{"compound": "C8 Dy1 Ni3 Ta8", "space_group": "Pc", "method": "ML-r²SCAN", "visible light transmittance of a 10 nm film [%]": 25.2}
{"compound": "Al6 Ca3 Ge2", "space_group": "Im-3m", "method": "ML-r²SCAN", "visible light transmittance of a 10 nm film [%]": 17.0}
{"compound": "In5 Si1", "space_group": "Cmmm", "method": "ML-r²SCAN", "visible light transmittance of a 10 nm film [%]": 11.1}
{"compound": "TiNiMg3", "space_group": "Cmcm", "method": "ML-r²SCAN", "visible light transmittance of a 10 nm film [%]": 21.6}